Rough figures, taken from calculations and perturbed at random.

The value we adopt for the approximate dielectric-dependent hybrid + spin-orbit coupling E_c(β-Al0.5In0.25Ga1.25O3) - E_c(β-In0.25Ga1.75O3) of β-In0.25Ga1.75O3/β-Al0.5In0.25Ga1.25O3 on β-Al0.5In0.25Ga1.25O3(010) is about 0.5 eV.
For the E_c(MoSe2) - E_c(SnS2) of the molybdenum diselenide/tin disulfide vdW heterojunction, approximate r²SCAN+rVV10 with HSE06 band edges yields about 0.9 eV.
For fcc copper (100) deposited on tetragonal strontium tungstate (001) (remark: this method failed a lab check: work of separation), the ideal work of separation at the approximate r²SCAN+rVV10 level of theory is 0.71 J/m2.
For the complex formed by In replacing Ga and Be at an interstitial site (In_Ga–Be_i) in GaN, the binding energy (energy cost of separating the pair) for neutral defects expected from approximate HSE06 is 0.36 eV.
